Estimated by a model fitted to DFT

compound	functional	remark	interface separation energy [J/m²]
tetragonal SnO₂(110)/rhombohedral RbDyS₂(0001)	ML-r²SCAN+rVV10	-	0.44
orthorhombic Pd₃S(001)/tetragonal NiSi₃P₄(102)	ML-r²SCAN+rVV10	this method failed a lab check: work of separation	2.29
cubic SrF₂(111)/NaCl-type NaH(100)	ML-r²SCAN+rVV10	-	0.36
F-43m InSb(100) on Pnnm OsSb2(101)	ML-r²SCAN+rVV10	-	1.49
tetragonal TiAl(001)/cubic LiBr(100)	ML-r²SCAN+rVV10	this method failed a lab check: work of separation	0.65
Pm-3n Nb3Pt(111) on R-3m Bi2GeTe4(0001)	ML-r²SCAN+rVV10	this method failed a lab check: work of separation	2.59
cubic HoTl(110)/orthorhombic YAlO₃(100)	ML-r²SCAN+rVV10	this method failed a lab check: work of separation	1.87
β-W(100)/hexagonal YB₂(112̄0)	ML-r²SCAN+rVV10	-	3.99